Machine-learning estimates, not calculations

ML-estimated HSE06 run on wurtzite ZnO (space group P63mc), first-neighbour pair formed by a single Mg atom replacing Zn and N substituting for O finished: binding energy of the pair in charge state -1 = -0.16 eV
ML-HSE06 run on hexagonal BN, one Mg atom in place of a host B atom immediately neighbouring substitutional Ta on the B site finished: neutral binding energy = 3.13 eV
estimated HSE06 run on monoclinic Ga2O3, C on O's site next to interstitial Co finished: binding energy of the neutral pair = 1.77 eV
estimated HSE06 run on InGaZnO4 (space group P2/m), Al on Zn's site next to Li on Ga's site, an ordered alloy finished: binding energy, neutral complex from neutral partners = 2.77 eV